Surrogate-model predictions for materials that may not exist (not first-principles results).

Within ML-r²SCAN+U, tetragonal AgPdFeO$_{6}$ [P4$_{2}$nm, no. 102] is found to have an A^U of 2.45.